Neural-network predictions for possibly hypothetical materials:

1. Hg0.0625Zn0.625Cd0.3125S/ZnS0.5Se0.375Te0.125 on ZnSe(001): ML-HSE06 + spin-orbit coupling (remark: this method failed a lab check) conduction-band edge of ZnS0.5Se0.375Te0.125 above that of Hg0.0625Zn0.625Cd0.3125S 0.47 eV
2. P4_2/mnm RuO2(101)/Fd-3m Gd2Ti2O7(100) interface: ML-r2SCAN+rVV10 (remark: this method failed a lab check) ideal work of separation 1.27 J/m2
3. amorphous La45Hf44W11 oxynitride with 50% N: ML-r2SCAN meta-GGA (remark: a learned potential made the glass) static relative permittivity 24.5
4. Hf2Rh3 (space group C2/m): ML-r2SCAN meta-GGA resistivity ρ at 300 K 36.2 μΩ-cm
5. BaMgSe4Sn (space group Cc, monoclinic): ML-r2SCAN meta-GGA predicted band gap 2.25 eV
6. Immm CsO(010) on P-1 Bi4O7(010): ML-r2SCAN+rVV10 with HSE06 band edges valence-band edge of CsO above that of Bi4O7 1.18 eV
7. Ni4PdRh5 (space group P4/mmm, tetragonal): ML-r2SCAN meta-GGA unscreened plasma frequency 6.13 eV
8. Zn7In2Te9 (space group R3m), (01-12) surface: ML-r2SCAN+rVV10 specific surface energy 0.43 J/m2